compound, symmetry, system, theory, result
Mg7Ga2, P-31m, -, ML-r2SCAN, interband contribution to ε_2 at 2 eV 15.3
N8H20Cl2FeO6, "P-1, #2", -, ML-r2SCAN+rVV10, gap to the next-higher conduction band in the same spin channel 0.08 eV
Bi2Sr2O2Te3, "Pmmm, #47", at 300 K, ML-r2SCAN, percent 4-phonon contribution to τ⁻¹ of heat-carrying phonons 11.9
AuPd2Sr3, "Cmmm, #65", -, ML-r2SCAN, lowest free-carrier plasma energy 4.16 eV
Hf2Pt2InSb, I-42d, -, ML-r2SCAN, lattice vibrational free energy at 298 K -36 meV/atom
BiCu8Mg2, "C2/m, #12", -, ML-r2SCAN, lowest principal unscreened plasma frequency 5.18 eV
ordered Ba0.25Ca0.75Co2, "P3m1, #156", -, ML-r2SCAN, interband contribution to ε_2 at 1.5 eV 24.1
ReWTa2, "P4/mmm, #123", -, ML-r2SCAN, interband contribution to ε_2 at 0.5 eV 32.3
Y25FeO39, R3, -, ML-r2SCAN+U shifted to the HSE06 gap, "n (E ∥ c, λ = 589 nm) 1.91"
Ce7YO12, I212121, -, ML-r2SCAN, elastic stiffness constant C13 93 GPa
CuBaP2O7, C2, -, ML-r2SCAN, valence-band separation E_v1 − E_v2 within the VBM spin channel 0.347 eV
Ba3C2VO9, "Pmc21, #26", at 300 K, ML-r2SCAN+U, 90% thermal conductivity accumulation frequency 145 1/cm
Cr2TmKO8, "P212121, #19", -, ML-r2SCAN shifted to the HSE06 gap, V_d 17.2
HfCsS2F, "P21/m, #11", -, ML-r2SCAN + SOC, spin splitting ΔE_VB 0.00 meV
Pd10Co2CdTi10Ba7, "I4/mmm, #139", -, ML-r2SCAN, unscreened plasma energy of the conduction electrons 2.36 eV
GaTa3(321) surface, "Pm-3n, #223", -, ML-r2SCAN, isotropic part of the surface stress tensor (positive for tension) 2.43 N/m